Estimated by a model fitted to DFT

Compound; Symmetry; System; Method; Remark; Result
monoclinic HfO2; P21/c; Mn on Hf's site next to Nb on Hf's site; ML-estimated hybrid DFT (HSE06); -; binding energy Eb (positive if bound) for (Mn_Hf-Nb_Hf)³⁻ formed from Mn_Hf²⁻ + Nb_Hf⁻ -0.23 eV
HfZrO4; Pc; Be on Hf's site next to N on O's site, an ordered alloy; ML-estimated hybrid DFT (HSE06); -; binding energy Eb (positive if bound) for (Be_Hf-N_O)³⁻ formed from Be_Hf²⁻ + N_O⁻ -0.46 eV
α-alumina; -; (Ba_Al + Si_Al) complex; estimated hybrid DFT (HSE06); shallow levels aren't counted; charge-state transition level (+/0) referenced to the VBM 1.25 eV
wurtzite zinc oxide; -; (Ag_Zn + Cu_Zn) complex; surrogate hybrid DFT (HSE06); shallow levels aren't counted; acceptor ionization energy (0/-) 1.21 eV